Approximate values from a learned model for known or invented materials

We ran ML-r²SCAN on a learned potential's paths on vacancy-mediated La self-diffusion in LaRh₂Ga in Pmmn (path: the easiest) and found that its migration barrier is 1.2 eV.

We ran ML-r²SCAN on a learned potential's paths on vacancy-mediated O self-diffusion in Mg₄Ta₂O₉ in P3̄c1 (ion charge: -2, path: the easiest) and found that its migration barrier is 1.3 eV.

We ran ML-r²SCAN on a learned potential's paths on vacancy-mediated Ni self-diffusion in Mg₃Ni₂In₇ in Cmmm (path: the easiest) and found that its migration barrier is 1.3 eV.

When In migration by the vacancy mechanism in GaIn3P4 in P-43m (charge: 3, path: the easiest) is calculated with ML-HSE06 on a learned potential's paths, the migration barrier is 1.7 eV.

We ran ML-HSE06 on a learned potential's paths on O migration by the vacancy mechanism in Mg4HfTi3O12 in I4mm (charge: -2, path: the easiest) and found that its migration barrier is 0.8 eV.

We ran ML-r²SCAN on a learned potential's paths on vacancy-mediated Ba self-diffusion in Zr₆Ba in P3̄1c (path: the easiest) and found that its migration barrier is 0.5 eV.

When vacancy-mediated Ir self-diffusion in IrCo in R3̄m (path: the easiest) is calculated with ML-r²SCAN on a learned potential's paths, the migration barrier is 2.0 eV.

We ran ML-r²SCAN on a learned potential's paths on Ga migration by the interstitial mechanism in GaCu2As3S8 in R3m (path: the easiest) and found that its migration barrier is 0.7 eV.